A fitted model's guesses for possibly hypothetical materials.

Co$_{15}$Ni$_{2}$Sn (Cmcm) was studied in ML-r²SCAN, where its plasma frequency ω$_{p}$ equals 4.95 eV.
Within ML-r²SCAN, a crystalline Hf$_{3}$TiN$_{4}$ gate on a-HfSiO$_{4}$ (remark: a learned potential made the glass) is found to have an unrelaxed work of adhesion of 0.92 J m-2.